Surrogate-model predictions

* AuI(001)/AlAs(100): ML-r2SCAN+rVV10 work of separation 0.32 J/m²
* YSi(010)/SrPd5(10-10): ML-r2SCAN+rVV10 work of separation 3.71 J/m²
* HfB2(10-11)/NiSi2(110): ML-r2SCAN+rVV10 work of separation 2.84 J/m²
* Co2MnAl(100)/cubic SrZrO3(110): ML-r2SCAN+rVV10 (remark: this method failed a lab check: work of separation) work of separation 1.73 J/m²
* Cmce KO(010) on C2/c Y2SiO5(10-1): ML-r2SCAN+rVV10 work of separation 1.12 J/m²
* HoS(100)/GaSb(100): ML-r2SCAN+rVV10 (remark: this method failed a lab check: work of separation) work of separation 1.07 J/m²
* MgH2(110)/TiO2(101) [P42/mnm]: ML-r2SCAN+rVV10 work of separation 1.41 J/m²
* Ir3Ge7(110)/LaCuOSe(100): ML-r2SCAN+rVV10 (remark: this method failed a lab check: work of separation) work of separation 1.26 J/m²
* PrH2(111)/Sm2O2Te(101): ML-r2SCAN+rVV10 (remark: this method failed a lab check: work of separation) work of separation 1.18 J/m²
* P63/mmc TaS2(0001) on Pnma SnS(100): ML-r2SCAN+rVV10 (remark: this method failed a lab check: work of separation) work of separation 0.57 J/m²
* K(110) on Sr-ended SrHfO3(101) (orthorhombic perovskite structure): ML-r2SCAN+rVV10 (remark: this method failed a lab check: a work of adhesion's change between two substrates) work of separation 0.33 J/m²
* Cr5B3(101)/BiFeO3(11-20): ML-r2SCAN+rVV10 (remark: this method failed a lab check: work of separation) work of separation 3.49 J/m²
* MnGa(001)/Pt(111): ML-r2SCAN+rVV10 work of separation 5.2 J/m²
* Ba(110) on NbB(111) (CrB structure): ML-r2SCAN+rVV10 (remark: this method has passed no lab check, and failed one on pairs that react) work of separation 1.88 J/m²
* P-6m2 ZrTe(11-20) on Fm-3m PbTe(100): ML-r2SCAN+rVV10 (remark: this method failed a lab check: work of separation) work of separation 0.97 J/m²
* Tl(10-10)/Pd3Te2(021): ML-r2SCAN+rVV10 work of separation 1.44 J/m²
* Ni3Se2(10-11)/AlTi4N3(0001): ML-r2SCAN+rVV10 work of separation 3.67 J/m²
* cubic GaN(100)/PrOCl(001): ML-r2SCAN+rVV10 work of separation 0.94 J/m²
* Cu2CdSiTe4(110)/BaF2(110): ML-r2SCAN+rVV10 work of separation 0.36 J/m²
* Si(111)/MgAl2Se4(0001): ML-r2SCAN+rVV10 work of separation 0.43 J/m²
* ThGe(100)/Pd2Ge(10-10): ML-r2SCAN+rVV10 work of separation 2.52 J/m²
* BaMg2Sb2(0001)/CaMg2Bi2(0001): ML-r2SCAN+rVV10 work of separation 1.3 J/m²
* Im-3m Na(110) on Pm-3m HfRu(111): ML-r2SCAN+rVV10 work of separation 1.48 J/m²
* Pnma SrZnO2(101) on Pnma BaH2(001): ML-r2SCAN+rVV10 work of separation 1.07 J/m²
* V3Sb(100)/ZrN(100): ML-r2SCAN+rVV10 work of separation 2.86 J/m²
* Pnma PtSi(011) on P63/mmc Ti2AlN(0001): ML-r2SCAN+rVV10 work of separation 4.11 J/m²
* Mo(100)/TaSi2(10-10): ML-r2SCAN+rVV10 work of separation 5.05 J/m²
* PrOBr(001)/Co3O4(100): ML-r2SCAN+rVV10 work of separation 1.26 J/m²
* FeP2(010)/BiGaO3(001): ML-r2SCAN+rVV10 work of separation 1.48 J/m²
* Ru7B3(10-10)/InSbS3(001): ML-r2SCAN+rVV10 (remark: this method failed a lab check: work of separation) work of separation 2.38 J/m²
* film of Re(0001) on CaSnO3(001): ML-r2SCAN+rVV10 (remark: this method failed a lab check: a work of adhesion's change between two substrates) work of separation 2.31 J/m²
* Zr(0001)/TaBO4(100): ML-r2SCAN+rVV10 (remark: this method failed a lab check: work of separation) work of separation 2.99 J/m²